Task: estimate the ML-r²SCAN result for Cu2CdGeSeO3 (Cm, no. 8).
Answer: shear modulus μ 26.6 GPa

Task: estimate the ML-r²SCAN result for Sr3Y5BiIr2Pd3 (P4/mmm, no. 123).
Answer: shear modulus μ 26.6 GPa

Task: estimate the ML-r²SCAN result for BeAl2SiN4 (I-4, no. 82).
Answer: shear modulus μ 159 GPa

Task: estimate the ML-r2SCAN+rVV10 result for NiRh2Sb3 (C2/m).
Answer: shear modulus μ 57 GPa

Q: What does ML-r²SCAN give for ordered Hf0.5Ti0.5Zn2 (Pmmm, no. 47)?
A: The shear modulus μ is 77 GPa.

Q: What does ML-r²SCAN give for CeScMnZnFeGe4 (P4mm, no. 99)?
A: The shear modulus μ is 50 GPa.

Q: What does ML-r²SCAN give for V3CrCo12 (P4/mmm)?
A: The shear modulus μ is 113 GPa.

Q: What does ML-r2SCAN+rVV10 give for Ba7Ti9Cu12O5 (P-3m1, no. 164)?
A: The shear modulus μ is 26.2 GPa.

Q: What does ML-r²SCAN give for YInGa2S6 (C2/c, no. 15)?
A: The shear modulus μ is 29.4 GPa.

Task: estimate the ML-r2SCAN+rVV10 result for Cu4ScTe4 (I-42m, no. 121).
Answer: shear modulus μ 19.8 GPa

Q: What does ML-r2SCAN+U give for ScC3O8 (P-1, no. 2)?
A: The shear modulus μ is 14.3 GPa.

Task: estimate the ML-r²SCAN result for Ho2Tl4Te2Se4O21 (P1, no. 1).
Answer: shear modulus μ 19.6 GPa

Task: estimate the ML-r²SCAN result for Hf2MnTe2IrRh8 (R-3m).
Answer: shear modulus μ 77 GPa

Q: What does ML-GGA-PBEsol give for ScCr4Al8 (I4/mmm, no. 139)?
A: The shear modulus μ is 91 GPa.

Q: What does ML-r²SCAN give for Y4ZrP5 (I4/mmm)?
A: The shear modulus μ is 69 GPa.

Task: estimate the ML-r²SCAN result for Li4Ga2Al (R-3m).
Answer: shear modulus μ 34.0 GPa

Task: estimate the ML-r2SCAN+rVV10 result for Cu2SnTe4 (I-42m).
Answer: shear modulus μ 10.3 GPa

Q: What does ML-r²SCAN give for Sc7Ge2N10 (Cmmm, no. 65)?
A: The shear modulus μ is 118 GPa.

Q: What does ML-r²SCAN give for Sr2Sc2Ge2O (I4/mmm, no. 139)?
A: The shear modulus μ is 47.6 GPa.

Task: estimate the ML-r2SCAN+rVV10 result for Al6In7Sb2As12P (Pmm2, no. 25).
Answer: shear modulus μ 33.4 GPa

Task: estimate the ML-r²SCAN result for RaNb2O3 (I4/mmm, no. 139).
Answer: shear modulus μ 79 GPa

Q: What does ML-r²SCAN give for ordered CdTe0.75S0.25 (I-42m, no. 121)?
A: The shear modulus μ is 14.7 GPa.

Q: What does ML-r²SCAN give for TaPd5Rh (P4/mmm, no. 123)?
A: The shear modulus μ is 83 GPa.

Task: estimate the ML-r²SCAN result for Sr4Hg3Sn (P4/mmm).
Answer: shear modulus μ 18.9 GPa